Output of a DFT surrogate for real and hypothetical materials (not simulated directly)

crystal	symmetry	case	theory	remark	result
Be3Zn2As4Ir6Se20	P21212	temperature: 300	ML-r2SCAN+rVV10	-	lattice contribution to the thermal conductivity at room temperature (directional average, single isotope per element, r2SCAN + BTE) 5.9 W/mK
Mg$_3$Al$_2$P$_4$	C2/c	vacancy on the phosphorus sublattice ($\mathrm{V_{P}}$)	ML-r2SCAN with HSE06 band edges	further charges may be stable	ε(0/1-) − E$_v$ 1.67 eV